Neural-network predictions

ML-r2SCAN predicts that a neutral missing Al atom (VAl) in hexagonal Hf3Ir2AuAl3 (P-62m) (aluminum chemical potential at its upper limit) has a defect formation energy of 2.73 eV. ML-r²SCAN+rVV10 gives a neutral Sr vacancy in Ba8SrSb6 (R-3) (Sr-rich) a defect formation energy of 3.66 eV.